In place of calculations or measurements, all entries below give a machine-learned model's estimate of what the named method would yield. Some random noise has been added.

[ML-predicted r²SCAN+rVV10] The separation energy per unit area (after relaxation, impurity kept on the side that minimizes the energy) for Rh(111) on TiSi(110) with 3/4 ML of C between them (remark: this method has passed no lab check, and failed one on pairs that react) is 3.0 J/m^2.
Our ML-predicted r2SCAN estimate of the best-site segregation energy (interface minus semiconductor interior) for one Sn atom in place of a host Si atom at the Ni₂B/Si(111) interface (remark: an idealized interface) is -0.8 eV.
The ML-predicted r2SCAN number for the segregation energy (negative when the best interface site is more stable than a site inside the semiconductor) of a single Cu interstitial at the buried interface of TaCr₂-covered Si(111) (remark: an idealized interface) is about -1.7 eV.
For the binding energy E$_b$ for neutral defects (> 0 is attractive) for a substitutional Al impurity at the Ge site next to Pd in an interstitial position in zinc-blende Si$_{0.5}$Ge$_{0.5}$ (F-43m, compositionally ordered alloy), the ML-predicted HSE06 value is 1.4 eV.
ML-predicted HSE06 puts the cluster binding energy (isolated neutral vacancy and dopants minus the neutral cluster) for the vacancy-dopant cluster Ga3V in silicon (Si) at 4.31 eV.
ML-predicted HSE06 | a Mn<sub>Si</sub>-Nb<sub>i</sub> pair in silicon-I | complex binding energy (positive = bound) for neutral pair from neutral constituents | about 2.9 eV
In the ML-predicted r²SCAN+rVV10 description of Ag(001)/CaF₂(111) with 5.6e14 atoms/cm² of Cl between film and substrate (remark: this method failed a lab check: a work of adhesion's change between two substrates), the work of adhesion (energy per area to part the interface into relaxed surfaces, leaving the impurity where the energy is lower) is 0.10 J/m^2.
